Crystal & Method & Remark & Result \\
\hline
non-crystalline 57.3MgO–22Ga$_2$O$_3$–20.7ZnO (mol%) & ML-DFT (r2SCAN) & a learned potential made the glass & static dielectric constant 10.9 \\
AgInTe$_2$ (001) (I$\bar{4}$2d)/SiO$_2$ (001) (I$\bar{4}$2d) heterointerface & ML-r2SCAN+rVV10 with HSE06 band edges & - & valence offset (film less substrate) 4.15 eV \\